Q: What does ML-r²SCAN give for the Re2Ni13 (001) surface (space group P-1)?
A: The WF is 4.83 eV.

Q: What does ML-r²SCAN give for the (110) surface of Mn2AuAl (space group I4/mmm)?
A: The WF is 4.34 eV.